Machine-learning estimates (not simulated directly)

| Formula | Space group | Method | Specific heat c_v at 298 K [J/g·K] |
|---|---|---|---|
| PrBr2 | P63/mmc | ML-r²SCAN+rVV10 | 0.249 |
| Al20In2FeNiSe3 | Amm2 | ML-r²SCAN | 0.543 |
| Na2KAgF6 | Fm-3m | ML-r²SCAN | 0.726 |
| orthorhombic LaCrO3 | - | ML-r²SCAN+U | 0.410 |